# Values estimated by a neural network for materials that may not exist (not first-principles results)

[ML-DFT-r2SCAN] amorphous SiO2/HfO2 with an oxide layer of 75% Tb and 25% Sm (remark: a learned potential made the glass; this method failed a lab check; the HfO2 is largely crystalline): threshold shift = -0.436 V
[ML-r²SCAN+rVV10 with HSE06 band edges] Zr3GeO8(101) (I-42m) on CaO(100) (Fm-3m): valence offset (film less substrate) = -0.64 eV
[ML-r²SCAN with HSE06 band edges] K2NaO4Tc (I-4), Tc on the O site, Δμ at the growth limit of lowest defect ΔH_f (remark: further charges may be stable): formation energy with Fermi level in mid gap = 5.16 eV
[ML-DFT-r2SCAN] CaMn3O14P4 (F-43m): hole mass = 15.4 m_e
[ML-r²SCAN+rVV10 with HSE06 band edges] GeO2(100) (P42/mnm) on CdS(100) (F-43m): valence offset (film less substrate) = -2.54 eV
[ML-DFT-r2SCAN] Cu4Ge4La3 (Immm): shear modulus = 56 GPa
[ML-r²SCAN+rVV10, quasi-harmonic to first order] FO (Pnnm): mean linear thermal expansion at 300 K by r2SCAN = 35.9 10⁻⁶/K
[ML-DFT-r2SCAN] Ba2P4SiTi (P-4m2): phonon-limited resistivity at 300 K = 50 μΩ cm
[ML-r²SCAN with HSE06 band edges] SiGe(110) covered by TaIr (remark: this method failed a lab check): electron barrier = 0.68 eV
[ML-DFT-r2SCAN] Nb (Im-3m), dilute Hf solute: heat of solution from its element = 0.28 eV
[ML-r²SCAN+rVV10] Tl2MoO6 (Pbcn): predicted band gap = 1.42 eV
[ML-r²SCAN, from the Fermi surface] TlY3Te2 (Immm): mean plasma frequency = 2.45 eV
[ML-DFT-r2SCAN] SiGe(110) covered by NiSi2: interface energy = 0.92 J/m²
[ML-r²SCAN+rVV10] Ga–Sb–Te–Se glass (50 at.% Ga, 8 at.% Sb, 23 at.% Te and 19 at.% Se) (remark: a learned potential made the glass): Young's modulus = 45.1 GPa
[ML-DFT-r2SCAN] Al-Ti-Hf-Zr-O-N glass (cation ratio Al:Ti:Hf:Zr = 61:17:16:6, N/(N+O) = 0.5) (remark: a learned potential made the glass): static dielectric constant = 16.3
[ML-DFT-r2SCAN] Co6Ga2Ge6Ru3Y9 (Pnma): bulk modulus = 103 GPa